Estimates for ideal, clean interfaces

crystal; functional; remark; work of separation [J/m²]
Im-3m Mo (100)/P21/c Ag2SiS3 (001) interface; surrogate r2SCAN+rVV10; this method failed a lab check: work of separation; 2.44
Fd-3m TiW (100) [bcc (100)]/P63/mmc Cd (0001) interface; surrogate r2SCAN+rVV10; -; 2.18
Pm-3m YMg (100)/Pm-3m CuAu3 (100) interface; surrogate r2SCAN+rVV10; -; 3.64
Fm-3m TbTe(100) on Fm-3m Co2MnSn(100); surrogate r2SCAN+rVV10; -; 2.58
I41md NbAs(101) on P-6m2 ZrTe(11-20); surrogate r2SCAN+rVV10; -; 1.85
aluminium diboride-structured MgB2 (10−11)/Cr (110) interface; surrogate r2SCAN+rVV10; this method has passed no lab check, and failed one on pairs that react; 4.04
Fm-3m NbC(100) on Pm-3n Nb3Au(100); surrogate r2SCAN+rVV10; -; 3.24
P63/mmc Cr2AlC (0001)/I4/mcm Nb5Si3 (110) interface; surrogate r2SCAN+rVV10; -; 4.83
R3m MoS2 (0001)/I41/a SrMoO4 (001) interface; surrogate r2SCAN+rVV10; -; 0.32
P42/nmc Nb4O5(101) on Im-3m Ta(100); surrogate r2SCAN+rVV10; -; 3.27
Li(110) on MoN(10−11) (δ-MoN structure); surrogate r2SCAN+rVV10; this method has passed no lab check, and failed one on pairs that react; 2.6
Pm-3m PaIr3 (100)/P42/mnm TaO2 (100) interface; surrogate r2SCAN+rVV10; -; 2.3